Task: estimate the ML-DD-RSH-CAM with spin-orbit coupling result for LiMgI3 in P1, no. 1.
Answer: predicted electronic band gap 5.5 eV

Q: What does ML-r2SCAN+rVV10 give for orthorhombic AlGaN2(010) [wurtzite (10-10)] on antiperovskite Na3OCl(100) (remark: this method failed a lab check)?
A: The work of interfacial separation is 1.6 J/m2.

Task: estimate the ML-r²SCAN result for Sc6Zr2O in Fm-3m.
Answer: unscreened plasma frequency 2.2 eV

Task: estimate the ML-r2SCAN+rVV10 result for the interface between scandium(0001) and strontium oxide (001) (remark: this method failed a lab check).
Answer: work of separation (WoS) 1.2 J/m2

Task: estimate the ML-r²SCAN result for Al4SnO8 in P-1, no. 2.
Answer: compression modulus 173 GPa

Task: estimate the ML-r2SCAN+rVV10 with HSE06 band edges result for the monoclinic tantalum ditelluride (20-1)/rhombohedral Sb2Te2Se(0001) interface (remark: this method failed a lab check).
Answer: electron injection barrier 0.2 eV

Task: estimate the ML-r²SCAN result for Eu3Ti2O7 in I4/mmm.
Answer: shear modulus 90 GPa

Task: estimate the ML-r2SCAN+rVV10 result for Ba2SbH in P4/nmm.
Answer: mh* 0.5 m₀

Task: estimate the ML-r2SCAN+rVV10 result for C16H11Cl4CsO6 in C2/c.
Answer: mh* 11 m₀

Task: estimate the ML-r2SCAN+U result for iodine pentoxide in Pmmn, no. 59.
Answer: static relative permittivity 25

Q: What does ML-r2SCAN+rVV10 give for hexagonal lanthanum bromide (10-10) on rhombohedral GST124(0001) (remark: this method failed a lab check)?
A: The work of interfacial separation is 0.1 J/m2.

Q: What does ML-HSE06 + spin-orbit coupling give for the Zn0.125Cd0.875S/MgS0.5625Se0.3125Te0.125 heterojunction, pseudomorphic on InP(001) (remark: this method failed a lab check)?
A: The conduction band offset ΔEc (positive if lower in Zn0.125Cd0.875S) is 1.2 eV.

Task: estimate the ML-HSE06 result for TlPb4LaSe6 in I41/amd.
Answer: predicted electronic band gap 0.9 eV

Task: estimate the ML-r²SCAN result for palladium in gold at 500 K.
Answer: free energy of grain boundary segregation -0.1 eV

Q: What does ML-RPBE give for the (001) face of V2Ru5Ir in Cm, no. 8?
A: The E_ads(Cl) from RPBE is -1.4 eV.

Task: estimate the ML model of a dielectric-dependent hybrid + spin-orbit coupling result for the β-Al0.5In0.25Ga1.25O3/β-Al0.75In0.25GaO3 heterojunction, pseudomorphic on β-Al0.5In0.5GaO3(−201) (remark: this method failed a lab check).
Answer: conduction band offset ΔEc (positive if lower in β-Al0.5In0.25Ga1.25O3) 0.2 eV

Q: What does ML-r²SCAN give for SrTi(BS3)2 in R-3, no. 148?
A: The directionally averaged lattice thermal conductivity κl at 300 K for a monoisotopic composition (Peierls–Boltzmann equation, r2SCAN) is 2.0 W/m·K.

Q: What does ML-HSE06 give for the (100) face of C14H16K2F6N6O8S2 in C2/m, no. 12 (from the bulk band edges)?
A: The IP is 5.8 eV.

Task: estimate the ML model of the study of adsorption in HSE06+D4 (starting from r2SCAN's structures) result for the (201) face of ordered Ta3Sn0.5Ge0.5 in Pm-3, no. 200.
Answer: ΔE_F* (HSE06+D4) -2.3 eV

Task: estimate the ML-r²SCAN result for RuBiAsO in P4/nmm, no. 129.
Answer: room-temperature resistivity 51 uOhm cm

Q: What does ML-HSE06 give for non-crystalline 98.5GeO2-1.5Al2O3 (mol%) (remark: a learned potential made the glass)?
A: The predicted Eg including tail states is 4.8 eV.

Task: estimate the ML-r²SCAN result for IrSi on AlGaN2(000-1).
Answer: interfacial energy 1.7 J/m2

Task: estimate the ML-r²SCAN result for Er3Pt5 in Cmcm (remark: 4f levels left out).
Answer: predicted electronic band gap 0.0 eV

Task: estimate the ML-r2SCAN, quasi-harmonic to first order result for scandium disilicide in P6_222, no. 180.
Answer: mean linear thermal expansion coefficient at 300 K from r2SCAN 12 10⁻⁶/K